Properties predicted by machine learning for materials that may not exist:

Rh₃Ir₂Pt₄ (C2/m)
functional: ML-DFT-r2SCAN
remark: probably metallic, and in good metals electrons carry most of the heat
minimum phonon thermal conductivity: 0.97 W/(m·K)

Cd₀.₈₇₅Zn₀.₁₂₅Se/MgTe₀.₁₂₅Se₀.₈₇₅ heterostructure, coherently strained to (001)-oriented Zn₀.₁₂₅Cd₀.₈₇₅Se
functional: ML-HSE06 + spin-orbit coupling
estimated band gap Eg of Zn₀.₁₂₅Cd₀.₈₇₅Se: 1.45 eV